Machine-learning estimates, not calculations

formula & space group & case & theory & remark & (0/1-) charge transition level above the VBM [eV] \\
\hline
α-Al2O3 & R-3c & Br_{O}-Hf_{Al} & ML-estimated HSE06 & shallow levels aren't counted & 7.32 \\